Estimated by a model fitted to DFT

Q: What does ML-r²SCAN+rVV10 give for the Pb(110) [Fm-3m]/BaNiF6(11-20) [R-3m] interface (remark: this method failed a lab check: work of separation)?
A: The work of separation is 1.58 J/m².